Estimates, from a fitted model

ML-estimated φ [electron-volts]
CoPS4: 5.1
Ru0.8Nb0.2S1.97: 5.3
Cu3S3N: 5.0
S0.03Te0.97: 5.0
Sr3S4: 3.7
cubic La0.42Sr0.58B6 (Pm-3m, No. 221): 2.6
Eu2C: 2.4
C3N28: 5.4